Neural-network predictions for materials that may not exist

SnV4O12 (space group C2) was studied in ML-r2SCAN+U, where its effective mass of electrons equals 6.4 mₑ.
Within ML-r2SCAN+rVV10 with HSE06 band edges, Al(Mg) in MgCd2Se2S (space group Cmc2_1, No. 36) (remark: further charges may be stable) is found to have a donor level (0/+) above E_v of 2.44 eV.